Estimates, from a fitted model

Columns: ML-estimated band gap [eV]; ML-estimated Young's modulus [gigapascals]; ML-estimated bulk modulus [gigapascals]; ML-estimated shear modulus μ [GPa]
Bi$_{0.03}$Li$_{3}$S$_{4}$Sb$_{0.97}$ (space group Pmn2$_{1}$) 2.7 33 31.4 13.0
Pb$_{0.83}$Ag$_{0.17}$Se 0.41 53 49.3 20.4
ZrSi$_{0.4}$Ge$_{0.6}$O$_{4}$ 6.2 250 235 95
SrCe$_{2}$ZnS$_{5}$ (space group I4/mcm) 2.3 90 66 33.4
InCuSe$_{0.63}$S$_{1.37}$ 1.3 66 63 24.7
BaOF 4.2 74 66 28.4
SnTiTe$_{0.08}$S$_{2.92}$ 0.78 49 31.5 20.6
AgBr$_{0.9}$Cl$_{0.1}$ 2.6 23 39.5 8.5
LiAl$_{0.92}$In$_{0.08}$Te$_{2}$ 2.7 34 31.4 13.3
Al5Ba2O12 5.4 120 102 48.3
Sm$_{2}$Y$_{2}$TeCl$_{6}$O$_{14}$ 4.0 49 41.9 19.2
Li$_{2}$In$_{2}$GeSe$_{5.92}$S$_{0.08}$ 2.3 39 30.1 15.6
Na$_{2}$Te$_{3}$P$_{2}$O$_{15}$ 3.9 100 65 39.4
Nd$_{1.6}$Sm$_{0.4}$O$_{3}$ 4.7 150 139 56
Ba2SeO5 4.2 74 62 29.0
Zn$_{7}$TaO$_{5}$I 2.2 80 70 30.8